Within ML-r2SCAN meta-GGA, amorphous Al0.49La0.35Hf0.16O1.58 (remark: a learned potential made the glass) is found to have a low-frequency dielectric constant of 16.2. amorphous Te0.43Ge0.37Ga0.2 was studied in ML-r2SCAN+rVV10 (remark: a learned potential made the glass), where its modulus of elasticity in tension equals 39.0 GPa. Se on Al's site in CoAlSe3 (R3m) was studied in ML-r2SCAN+rVV10 with HSE06 band edges (remark: further charges may be stable), where its acceptor ionization energy (0/-1) equals 0.86 eV. Within ML-HSE06 with spin–orbit coupling, the InxGa1−xAs (x = 0.1875)/In0.1875Al0.75Ga0.0625As heterojunction (substrate: In0.25Al0.75As(001)) (remark: this method failed a lab check) is found to have a hole barrier from In0.1875Ga0.8125As into In0.1875Al0.75Ga0.0625As of 0.43 eV. Tl(0001) on La2SiO5(−101) (X1 oxyorthosilicate structure) was studied in ML-r2SCAN+rVV10 (remark: this method failed a lab check), where its ideal work of separation equals 0.51 J/m2. Ag3(CO3)2 (P-1) was studied in ML-r2SCAN+rVV10, where its compression modulus equals 55 GPa. Within ML-HSE06 with spin–orbit coupling, In0.125Ga0.875Sb/In0.6875Ga0.3125As0.625Sb0.375 on AlSb(001) (remark: this method failed a lab check) is found to have a hole barrier from In0.125Ga0.875Sb into In0.6875Ga0.3125As0.625Sb0.375 of 0.26 eV. YMgSc2Tl2Sb3Rh6 (Pm) was studied in ML-r2SCAN meta-GGA, where its ΔH_f equals -0.75 eV/atom. Within ML-r2SCAN meta-GGA, La3NiTe3 (P21/c) is found to have a free-carrier plasma frequency of 1.15 eV. a Ga(010)/ZnTiO3(0001) stack was studied in ML-r2SCAN+rVV10 with HSE06 band edges, where its n-type Schottky barrier height equals 1.57 eV. tungsten dinitride(10-10) (P63/mmc) (from the bulk band edges) was studied in ML-r2SCAN meta-GGA, where its VBM depth below vacuum equals 4.75 eV. a Sb(0001)/NaTaO3(120) stack was studied in ML-r2SCAN+rVV10 with HSE06 band edges, where its n-type Schottky barrier height equals 0.35 eV. Within ML-r2SCAN meta-GGA, TlAg(IO3)4 (Pma2) is found to have a m_e* of 1.14 m₀. Within ML-r2SCAN+rVV10, HoBiSe3 (holmium bismuth selenide) (C2) is found to have a ΔH_f of -1.28 eV/atom. the β-AlxIn1−xGaO3 (x = 0.75)/β-(AlxGa1−x)2O3 (x = 0.75) heterojunction (substrate: β-Ga2O3(001)) was studied in an ML model of a dielectric-dependent hybrid with spin–orbit coupling (remark: this method failed a lab check), where its electron barrier from β-Al0.75In0.25GaO3 into β-Al1.5Ga0.5O3 equals 0.82 eV. Within ML-r2SCAN meta-GGA, amorphous Si66B34 oxynitride with 40% N (remark: a learned potential made the glass) is found to have a low-frequency dielectric constant of 4.95. Within ML-r2SCAN meta-GGA, SiO2/HfO2 (amorphous, oxide dipole layer with Be/Lu = 75/25) (remark: a learned potential made the glass; this method failed a lab check; the HfO2 is largely crystalline) is found to have a threshold voltage shift of -0.034 V. amorphous aluminum bismuth hafnium lanthanum oxynitride (Al0.64Bi0.2Hf0.11La0.05O1.093N0.308) was studied in ML-r2SCAN with HSE06's shift (remark: a learned potential made the glass; this method failed a lab check), where its estimated Tauc gap energy E_T equals 3.64 eV. Within ML-r2SCAN meta-GGA, Ga6MoO12 (gallium molybdenum oxide) (R-3) (remark: without LO-TO splitting) is found to have a maximum zone-center phonon frequency (no LO-TO splitting) of 843 cm^-1. As(0001) deposited on Ca2Sn(100) was studied in ML-r2SCAN+rVV10 with HSE06 band edges (remark: this method failed a lab check), where its n-type Schottky barrier height equals 0.52 eV. Within ML-r2SCAN meta-GGA, the (112) surface of WCuSi2 (P4/nmm) is found to have a workfunction of 4.76 eV. the Rh-Zn-Ga compound Rh3Zn2Ga (Cmmm) was studied in ML-r2SCAN meta-GGA, where its ΔH_f equals -0.58 eV/atom. The (110) facet of Co-Ir compound Co3Ir5 (I-42m) was studied in ML-r2SCAN meta-GGA, where its energy of adsorption of OH (r²SCAN meta-GGA) equals -0.26 eV. niobium dioxide fluoride (Im-3) was studied in ML-r2SCAN meta-GGA, where its m_e* equals 0.60 m₀. A dilute Si solute in vanadium metal (Im-3m) was studied in ML-r2SCAN meta-GGA, where its ΔH_sol (elemental solute reference) equals -1.56 eV. Within ML-r2SCAN meta-GGA, molybdenum monoboride(001) (Cmme) is found to have a workfunction of 4.33 eV. Within ML-r2SCAN meta-GGA, MnAl2Si (P42/mnm) is found to have a ΔH_f of -0.14 eV/atom. the Ca-Er-Al-Au compound Ca8Er3AlAu5 (C2/m) was studied in ML-r2SCAN meta-GGA (remark: 4f levels left out), where its estimated band gap equals 0.00 eV. Within an ML model of a dielectric-dependent hybrid with spin–orbit coupling, the β-AlxIn1−xGaO3 (x = 0.5)/β-Al0.25In0.25Ga1.5O3 heterojunction (substrate: β-AlGaO3(−201)) (remark: this method failed a lab check) is found to have a hole barrier from β-Al0.5In0.5GaO3 into β-Al0.25In0.25Ga1.5O3 of 0.31 eV. amorphous Sc0.7Zn0.3O1.35 on Ge was studied in ML-r2SCAN with hybrid band edges (remark: a learned potential made the glass; this method failed a lab check), where its electron injection barrier equals 2.24 eV. ZnNiSb2O5 (P-1) was studied in ML-r2SCAN+U, where its m_e* equals 1.10 m₀. Within ML-r2SCAN meta-GGA, W3C on amorphous HfO2 (remark: a learned potential made the glass; this method failed a lab check) is found to have an effective workfunction Φ_eff of 4.00 eV.